These calculated values have been blurred a little, so none is exact

## zinc-blende GaP [F-43m], Si on Ga's site next to Si on Ga's site
approximate HSE06 hybrid DFT results
association energy (Si_Ga⁺ + Si_Ga⁺ -> (Si_Ga-Si_Ga)²⁺, > 0 is attractive): -0.11 eV

## cubic Sc2O3 [Ia-3], Mg on Sc's site next to N on O's site
approximate HSE06 hybrid DFT results
(3+/2+) thermodynamic transition level above the valence band edge: 0.97 eV